Rough figures, taken from calculations and perturbed at random

At the approximate HSE06 level, Si on Hf's site next to Y on Hf's site in monoclinic HfO2 (remark: the host may rearrange around Y_Hf(+1)) shows a binding energy (attraction positive) for Si_Hf(+1) + Y_Hf(+1) → Si_Hf–Y_Hf(+2) of 0.63 eV.

According to approximate HSE06, Ge on Zr's site next to Nb on Zr's site in monoclinic ZrO2 has a binding energy (positive if they attract) (between neutral defects) of 0.08 eV.

According to approximate HSE06, an O atom occupying a C site next to an O atom at an interstitial site in 4H-SiC (P63mc) has an energy lowering upon pairing, O_C(+2) + O_i(0) → O_C–O_i(+2) of 1.04 eV.

At the approximate HSE06 level, a Na atom occupying a Sr site beside a Na atom occupying a Sr site in tetragonal SrTiO3 (I4/mcm) (remark: sensitive to the host's soft mode; the perfect host can distort, which the reference lacks) shows a binding energy (positive if they attract) (Fermi level at mid-gap) of -0.4 eV.

At the approximate HSE06 level, a V_O vacancy beside a F atom occupying an O site in α-SnO shows a binding energy (positive if they attract) (between neutral defects) of 0.05 eV.

According to approximate HSE06, P on Si's site next to interstitial H in beta-Si3N4 has a binding energy (positive if they attract) (P_Si(+1) + H_i(-1) → P_Si–H_i(0)) of 1.35 eV.

According to approximate HSE06, a vacancy on the O sublattice in the first coordination shell of an empty O lattice site in cubic Sc2O3 has a charge-neutral pair binding energy of 0.26 eV.

At the approximate HSE06 level, the first-neighbour pair formed by C on the O sublattice and Ga at a site normally held by In in bixbyite In2O3 (Ia-3) shows a binding energy (positive if they attract) (between neutral defects) of 1.27 eV.